At the ML-r2SCAN level, Sc₂CoAuC in P4/mmm, no. 123 shows a predicted band gap of 0.00 eV.